Surrogate-model predictions

At the surrogate r²SCAN+rVV10 level, Pnma PbCl2(100) on F-43m CdTe(100) shows a work of separation of 0.44 J/m².
According to surrogate r²SCAN+rVV10, ZrC(100) [Fm-3m] with a ScGe(111) [Cmcm] overlayer has a work of separation of 1.98 J/m².
At the surrogate r²SCAN+rVV10 level, ZnS(111)A [F-43m] with a Si₃N₄(0001) [P6₃/m] overlayer shows a work of separation of 1.63 J/m².
At the surrogate r²SCAN+rVV10 level, CuAl(001) [C2/m] with a ScGe(010) [Cmcm] overlayer shows a work of separation of 2.43 J/m².
According to surrogate r²SCAN+rVV10, Fd-3m LaRh2(111) on P6322 Ni3N(0001) has a work of separation of 3.39 J/m².
At the surrogate r²SCAN+rVV10 level, SnSe(111) [Cmcm] with a FeP₂(001) [Pnnm] overlayer shows a work of separation of 1.34 J/m².
At the surrogate r²SCAN+rVV10 level, Te(10-10) [P3₁21] with an In(001) [I4/mmm] overlayer (remark: this method failed a lab check: work of separation) shows a work of separation of 0.58 J/m².
At the surrogate r²SCAN+rVV10 level, P6/mmm AlB2(0001) on Fm-3m ZrB12(110) shows a work of separation of 3.06 J/m².
According to surrogate r²SCAN+rVV10, MoTe₂(001) [P2₁/m] with a RuO₂(110) [P4₂/mnm] overlayer has a work of separation of 0.68 J/m².
According to surrogate r²SCAN+rVV10, CuCrO₂(1-102) [R-3m] with a PtSe₂(0001) [P-3m1] overlayer (remark: this method failed a lab check: work of separation) has a work of separation of 0.5 J/m².
According to surrogate r²SCAN+rVV10, Na₃Sb(10-10) [P6₃/mmc] with a CoPt(001) [P4/mmm] overlayer (remark: this method failed a lab check: work of separation) has a work of separation of 1.69 J/m².
According to surrogate r²SCAN+rVV10, LuVO₄(110) [I4₁/amd] with a CsAgO(100) [I4/m] overlayer has a work of separation of 0.73 J/m².